Machine-learning estimates for known or invented materials (not first-principles results)

ML-r2SCAN predicts that orthorhombic Mg<sub>2</sub>Ag<sub>2</sub>SiO<sub>5</sub> (space group Ibam) has a modulus of rigidity of 39.2 GPa.
ML-r2SCAN+rVV10 predicts that SrAuFe (space group F-43m) has a modulus of rigidity of 17.2 GPa.
ML-r2SCAN predicts that orthorhombic Li<sub>2</sub>PS<sub>3</sub> (space group Imm2) has a modulus of rigidity of 16.2 GPa.
ML-r2SCAN predicts that Y6MnSn2 (space group P-62m) has a modulus of rigidity of 34.4 GPa.
ML-r2SCAN+rVV10 gives hexagonal In<sub>3</sub>Al<sub>2</sub>ScHfS<sub>11</sub> (space group P6<sub>3</sub>mc) a modulus of rigidity of 24.7 GPa.
ML-r2SCAN gives orthorhombic ScLaO<sub>3</sub> (space group Pnma) a modulus of rigidity of 86 GPa.
ML-r2SCAN+rVV10 predicts that monoclinic SnMnCu<sub>2</sub>TeSe<sub>3</sub> (space group Cm) has a modulus of rigidity of 20.6 GPa.
ML-r2SCAN+rVV10 predicts that monoclinic MgLa<sub>2</sub>NSe<sub>2</sub>F (space group P2<sub>1</sub>/m) has a modulus of rigidity of 36.4 GPa.
ML-r2SCAN gives Al5AgIn4 (space group P4/mmm) a modulus of rigidity of 13.6 GPa.
ML-r2SCAN+U predicts that rhombohedral Nb<sub>3</sub>AlO<sub>7</sub> (space group R-3) has a modulus of rigidity of 88 GPa.
ML-r2SCAN gives tetragonal TaMgN<sub>2</sub> (space group P4/mmm) a modulus of rigidity of 195 GPa.
ML-r2SCAN gives LuHf10Nb2N11 (space group P3) a modulus of rigidity of 157 GPa.
ML-r2SCAN gives orthorhombic MgCa<sub>14</sub>Ba (space group Amm2) a modulus of rigidity of 7.9 GPa.
ML-r2SCAN+rVV10 predicts that trigonal In<sub>2</sub>CClF (space group P-3m1) has a modulus of rigidity of 19.6 GPa.
ML-r2SCAN gives Au3NiAl2Zn3 (space group P-62m) a modulus of rigidity of 37.1 GPa.
ML-r2SCAN+rVV10 gives tetragonal Ga<sub>2</sub>NaKO<sub>4</sub> (space group I-4) a modulus of rigidity of 31.0 GPa.